Approximate values: calculated results with some random noise added.

The table lists the approximate r2SCAN+rVV10 W$_{sep}$ for orthorhombic Sr$_{2}$Ge(100)/orthorhombic YFeO$_{3}$(110) as about 2.23 J/m².
Based on approximate r2SCAN+rVV10, the W$_{sep}$ for hexagonal Ru(10$\bar{1}$1)/cubic ScS(100) is estimated at about 2.79 J/m².
Within approximate r2SCAN+rVV10, the W$_{sep}$ for Tl(0001) in contact with W-terminated WC(0001) (tungsten carbide structure) comes to about 2.3 J/m².
The approximate r2SCAN+rVV10 number for the W$_{sep}$ of tetragonal Nb$_{3}$Si$_{2}$(100)/MAX-phase V$_{2}$GaC(0001) is about 4.33 J/m².
In this work, the work of separation W$_{sep}$ for As bilayer (group 64) at the approximate r2SCAN+rVV10 level is about 0.20 J/m².
The predicted W$_{sep}$ for V(110) in contact with V-terminated SrVO$_{3}$(001) (cubic perovskite structure), using approximate r2SCAN+rVV10, is 3.92 J/m².
For Al(001) in contact with MoO$_{2}$(010) (tugarinovite structure) (remark: this method failed its lab check), the W$_{sep}$ at the approximate r2SCAN+rVV10 level of theory is 2.6 J/m².
The value we adopt for the approximate r2SCAN+rVV10 W$_{sep}$ of Bi(0001) in contact with CeO$_{2}$(110) (fluorite structure) (remark: this method failed a lab check: a work of adhesion's change between two substrates) is about 0.3 J/m².
The approximate r2SCAN+rVV10 prediction for the W$_{sep}$ of bcc Nb(100)/tetragonal BaNb$_{4}$O$_{6}$(001) is about 2.62 J/m².
For the W$_{sep}$ of L12 ScRh$_{3}$(100)/cubic C(100) (remark: this method failed a lab check: work of separation), approximate r2SCAN+rVV10 yields about 5.2 J/m².
